The ML-estimated Young's modulus associated with VMo6Au5 is 220 GPa.